Surrogate-model predictions

[surrogate HSE06] Si2N2O (Cmc21), F on O's site next to interstitial Be: E_bind (F_O[1+] + Beᵢ[0] → (F_O–Beᵢ)[1+], positive = bound) = 2.91 eV